RbTa5Nb2Cu8Te5 (P3m1) by ML-r2SCAN+rVV10 -> charge-current spin polarization P_j 3 %
Gd2Cr3FeB4 (Fddd) by ML-DFT (r2SCAN) -> charge-current spin polarization P_j 4 %
MnTiN2 (I41/amd) by ML-DFT (r2SCAN) -> charge-current spin polarization P_j -20 %
ZrCo4Cd (F-43m) by ML-DFT (r2SCAN) -> charge-current spin polarization P_j 18 %
Ba2MgNi16 (R3m) by ML-DFT (r2SCAN) -> charge-current spin polarization P_j 57 %
ScCo3Al2 (P-3m1) by ML-DFT (r2SCAN) -> charge-current spin polarization P_j 11 %
Zr2VPt (P4/mmm) by ML-DFT (r2SCAN) -> charge-current spin polarization P_j -10 %
Mg25Zr4In4Cu2Sn3 (F-43m) by ML-DFT (r2SCAN) -> charge-current spin polarization P_j -1 %
BaCaNiRh (R3m) by ML-r2SCAN+rVV10 -> charge-current spin polarization P_j 12 %
SrIr5Al4 (P4/mmm) by ML-DFT (r2SCAN) -> charge-current spin polarization P_j 10 %
VCrMn2 (Cmce) by ML-DFT (r2SCAN) -> charge-current spin polarization P_j 74 %
Pt3Cu5Ta6 (Cmme) by ML-DFT (r2SCAN) -> charge-current spin polarization P_j 4 %
HgGdO3 (Imma) by ML-DFT (r2SCAN) -> charge-current spin polarization P_j 49 %
Al7Zn14Ir3 (F-43m) by ML-DFT (r2SCAN) -> charge-current spin polarization P_j 17 %
MgCr8Cu3Se16 (Fmmm) by ML-r2SCAN+rVV10 -> charge-current spin polarization P_j 32 %
LiNb12Ir2Ru19 (Cm) by ML-DFT (r2SCAN) -> charge-current spin polarization P_j -2 %
Mn2Ni9P (P4/mmm) by ML-DFT (r2SCAN) -> charge-current spin polarization P_j 55 %
MnFe2Sc3 (P4/mmm) by ML-DFT (r2SCAN) -> charge-current spin polarization P_j 43 %
MgOs2Zn5 (Amm2) by ML-DFT (r2SCAN) -> charge-current spin polarization P_j 18 %
Ba5Fe2Ni3Ru5O10 (Pnma) by ML-DFT (r2SCAN) -> charge-current spin polarization P_j -3 %
V10Fe6P (P-31m) by ML-DFT (r2SCAN) -> charge-current spin polarization P_j 3 %
Li4MnCl6F (F-43m) by ML-r2SCAN+U -> charge-current spin polarization P_j 99 %
Y3Cu2In4 (C2/m) by ML-DFT (r2SCAN) -> charge-current spin polarization P_j 7 %
In5Cr4Pd (P4/mmm) by ML-DFT (r2SCAN) -> charge-current spin polarization P_j 4 %